{"compound": "Ag5SnP", "space_group": "P4/mmm", "method": "ML-r2SCAN", "resistivity times mean free path along worst axis [×10⁻¹⁶ Ω m²]": 18.4}
{"compound": "CrCoSn", "space_group": "P6_3/mmc", "method": "ML-r2SCAN", "absorption of a small sphere in water (400 to 700 nm) [μm²/μm³]": 15.0}
{"compound": "C4H5CuN2S3", "space_group": "P2_1/c", "method": "ML-r²SCAN+rVV10", "distance to the next conduction band [eV]": 0.00}
{"compound": "LiSr4Si4N8F", "space_group": "P4nc", "method": "ML-r2SCAN", "electron polaron mass [m_e]": 0.93}
{"compound": "ZnHfO3", "space_group": "R-3", "system": "Zn vacancy (V(Zn)), under the most favorable growth conditions for the defect", "method": "ML-r²SCAN with HSE06 band edges", "remark": "further charges may be stable", "formation energy with Fermi level at valence band top (charge +2) [eV]": 2.53}
{"compound": "Fr2TeO3", "space_group": "P321", "method": "ML-r²SCAN and r²SCAN+rVV10", "electronic polarisability [Å³ per formula unit]": 15.7}
{"compound": "K2BiBr5", "space_group": "Cmcm", "method": "ML-r²SCAN+rVV10 shifted to the HSE06 gap", "efficiency of an ideal solar cell 0.5 μm thick by direct absorption [%]": 0.8}
{"compound": "Li3Bi2ScSe6", "space_group": "C2/m", "method": "ML-r²SCAN+rVV10", "distance to the next conduction band [eV]": 0.21}